Properties predicted by machine learning for materials that may not exist.

Formula & Space group & Case & Method & Remark & Transition level above valence band (+1/0) [eV] \\
\hline
triclinic Na2SiO2(OH)2·4H2O & P-1, #2 & substitutional antimony impurity at the silicon site & ML-HSE06 hybrid DFT & further charges may be stable & 3.90 \\
Li4Ca2MgSi2N6 & C2/m & Se on N's site & ML-HSE06 hybrid DFT & further charges may be stable & 4.03 \\
In7GaO12 & C2/c & Mg on In's site & ML-HSE06 hybrid DFT & further charges may be stable & 0.33 \\
In2O3 & R-3c & W on In's site & ML-HSE06 hybrid DFT & further charges may be stable & 2.84 \\